{"compound": "orthorhombic Ga3FeN4", "space_group": "Pmn21", "method": "ML-r2SCAN", "electronic permittivity by r2SCAN": 6.99}
{"compound": "monoclinic Ba5PbS6", "space_group": "C2/m", "method": "ML-HSE06", "electronic permittivity": 5.05}